Approximate values from a learned model for known or invented materials (not first-principles results)

Calculations on orthorhombic ZrNb$_{4}$C$_{5}$ (Amm2) with ML-r2SCAN meta-GGA yield an elastic shear modulus of 197 GPa. Calculations on orthorhombic LaCuAg$_{2}$Al$_{2}$ (Cmmm) with ML-r2SCAN meta-GGA yield an elastic shear modulus of 49 GPa. Calculations on IrTi3 (Pmmn) with ML-r2SCAN meta-GGA yield an elastic shear modulus of 59 GPa. Calculations on In4Sn6Te5Se9 (Cmcm) with ML-r2SCAN+rVV10 yield an elastic shear modulus of 15 GPa.